| formula | symmetry | system | functional | remark | result |
|---|---|---|---|---|---|
| Na₂ZnSiO₄ (sodium zinc orthosilicate) | Pc | (010) surface plane | ML-r2SCAN+rVV10 | - | surface energy 0.85 J/m2 |
| Si₁₋ₓGeₓ (x = 0.1875)/Si₁₋ₓGeₓ (x = 0.875) (substrate: Ge(110)) | - | - | ML-HSE06 + spin-orbit coupling | this method failed a lab check | hole barrier from the first layer into the second -0.39 eV |